Neural-network predictions for possibly hypothetical materials (not calculations).

Calculations on HfTa2Ir2CuInSn2 (Imm2) with ML-DFT-PBEsol yield a bulk modulus of 171 GPa.

Calculations on C₁₂H₈FeN₁₀ (C2/m, #12) with ML-r²SCAN+rVV10 yield a bulk modulus of 19.3 GPa.

With ML-DFT-r2SCAN, we obtain for MgP₂ (P2₁/c, #14) a bulk modulus of 55 GPa.

With ML-DFT-r2SCAN, we obtain for YMgPdIn (F-43m, #216) a bulk modulus of 78 GPa.

Calculations on MnS₂ (Pnnm, #58) with ML-DFT-r2SCAN yield a bulk modulus of 70 GPa.

Calculations on La₂Ni₂Sn (C2/m, #12) with ML-r²SCAN+rVV10 yield a bulk modulus of 71 GPa.

With ML-r²SCAN+rVV10, we obtain for Ge₃SbCl₆ (R-3, #148) a bulk modulus of 12.4 GPa.

With ML-r²SCAN+rVV10, we obtain for Cr₃Sn₆Te₇Se₅ (I4mm, #107) a bulk modulus of 43.6 GPa.

With ML-r²SCAN+rVV10, we obtain for Ba2Sr3Bi3 (P63/mcm) a bulk modulus of 28.2 GPa.

Calculations on La₃YO (Pm-3m, #221) with ML-DFT-r2SCAN yield a bulk modulus of 53 GPa.

Calculations on Sc₂Ni₃P₄ (P-4m2, #115) with ML-DFT-r2SCAN yield a bulk modulus of 150 GPa.

With ML-r²SCAN+rVV10, we obtain for ScTiSbO₆ (Pbcn, #60) a bulk modulus of 197 GPa.